Estimated by a model fitted to DFT

ML-r2SCAN run on SiC (carborundum) in P6₃mc, vacancy-mediated manganese diffusion on the carbon sublattice, 4H, +1 charge state finished: migration barrier = 5.22 eV